{"formula": "Fm-3m Cu(111) on P63/mmc BaAgP(0001)", "xc": "ML-r²SCAN+rVV10", "remark": "this method failed a lab check", "work of separation [J/m^2]": 0.90}
{"formula": "ZnSe(110) covered by LaN(100), lattice match 2", "xc": "ML-r²SCAN+rVV10", "remark": "this method failed a lab check", "work of separation [J/m^2]": 0.73}
{"formula": "Fm-3m YB12(110) on Fm-3m LiBr(110)", "xc": "ML-r²SCAN+rVV10", "remark": "this method failed a lab check", "work of separation [J/m^2]": 0.70}
{"formula": "BiFeO3(11-20) covered by Ba2ZnN2(001)", "xc": "ML-r²SCAN+rVV10", "remark": "this method failed a lab check", "work of separation [J/m^2]": 1.36}
{"formula": "InSe(0001) [P-6m2] covered by TbNiSb(110)", "xc": "ML-r²SCAN+rVV10", "remark": "this method failed a lab check", "work of separation [J/m^2]": 0.75}
{"formula": "TiAl3(001) covered by ScNiSb(110)", "xc": "ML-r²SCAN+rVV10", "remark": "this method failed a lab check", "work of separation [J/m^2]": 2.72}
{"formula": "Sr3P4(100) covered by SrSn(010)", "xc": "ML-r²SCAN+rVV10", "remark": "this method failed a lab check", "work of separation [J/m^2]": 0.82}
{"formula": "Si(100) covered by SnSe2(0001), lattice match 3", "xc": "ML-r²SCAN+rVV10", "remark": "this method failed a lab check", "work of separation [J/m^2]": 1.56}
{"formula": "Cu2SnS3(010) covered by Zr3GeO8(001)", "xc": "ML-r²SCAN+rVV10", "remark": "this method failed a lab check", "work of separation [J/m^2]": 0.88}
{"formula": "SnO2(110) covered by LiF(100), lattice match 4", "xc": "ML-r²SCAN+rVV10", "remark": "this method failed a lab check", "work of separation [J/m^2]": 0.69}
{"formula": "As2S3(010) covered by ZnO2H2(001)", "xc": "ML-r²SCAN+rVV10", "remark": "this method failed a lab check", "work of separation [J/m^2]": 0.49}
{"formula": "CoGa3(100) covered by LaN(100)", "xc": "ML-r²SCAN+rVV10", "remark": "this method failed a lab check", "work of separation [J/m^2]": 1.79}
{"formula": "SrTe(100) covered by Y2SiO5(11-1)", "xc": "ML-r²SCAN+rVV10", "remark": "this method failed a lab check", "work of separation [J/m^2]": 0.78}
{"formula": "PdTe(10-10) covered by GeSe(100)", "xc": "ML-r²SCAN+rVV10", "remark": "this method failed a lab check", "work of separation [J/m^2]": 0.41}
{"formula": "CuBS2(101) covered by YB2(10-11)", "xc": "ML-r²SCAN+rVV10", "remark": "this method failed a lab check", "work of separation [J/m^2]": 2.03}
{"formula": "La2Si2O7(011) covered by hexagonal Co(0001)", "xc": "ML-r²SCAN+rVV10", "remark": "this method failed a lab check", "work of separation [J/m^2]": 0.89}
{"formula": "P-3m1 SrZn2P2(0001) on Fm-3m LaTe(100)", "xc": "ML-r²SCAN+rVV10", "remark": "this method failed a lab check", "work of separation [J/m^2]": 1.10}
{"formula": "Sb2Se3(100) covered by Zn3P2(100)", "xc": "ML-r²SCAN+rVV10", "remark": "this method failed a lab check", "work of separation [J/m^2]": 0.48}
{"formula": "F-43m SiGe(110) on Pn-3m Cu2O(111)", "xc": "ML-r²SCAN+rVV10", "remark": "this method failed a lab check", "work of separation [J/m^2]": 1.98}
{"formula": "Ti2AlC(0001) covered by HoRh(110)", "xc": "ML-r²SCAN+rVV10", "remark": "this method failed a lab check", "work of separation [J/m^2]": 3.57}
{"formula": "AlAs(110) covered by MnTiO3(01-12)", "xc": "ML-r²SCAN+rVV10", "remark": "this method failed a lab check", "work of separation [J/m^2]": 1.02}
{"formula": "orthorhombic perovskite BaTiO3(010) covered by LiI(100), lattice match 2", "xc": "ML-r²SCAN+rVV10", "remark": "this method failed a lab check", "work of separation [J/m^2]": 0.78}
{"formula": "SrTiO3(100) covered by LaTe(100)", "xc": "ML-r²SCAN+rVV10", "remark": "this method failed a lab check", "work of separation [J/m^2]": 1.45}
{"formula": "hexagonal GaN(11-20) covered by CuBS2(101), lattice match 2", "xc": "ML-r²SCAN+rVV10", "remark": "this method failed a lab check", "work of separation [J/m^2]": 1.17}